Machine-learning estimates, not calculations

beta-SiC, Cr-Ge pair (Cr_C–Ge_C)
functional: ML-hybrid DFT (HSE06)
pairing energy (neutral defects, energy released on pairing): 0.01 eV